ML-r2SCAN+rVV10 gives Sb0.5Zr0.47As0.03 glass (remark: a learned potential made the glass) a mean coordination number of 8.4.
ML-r2SCAN + spin-orbit coupling gives triclinic C7H8BrNO [P-1] a spin-splitting coefficient αVB of 0.0000 eV Å.